Values estimated by a neural network for real and hypothetical materials.

When amorphous As13Sb72Te15 is calculated with ML-r2SCAN+rVV10 (remark: a learned potential made the glass), the energy of formation from the elements is 0.11 eV/atom.
When amorphous Ti0.62Si0.26Hf0.12O2 is calculated with ML-r2SCAN+rVV10 (remark: a learned potential made the glass), the energy of formation from the elements is -3.25 eV/atom.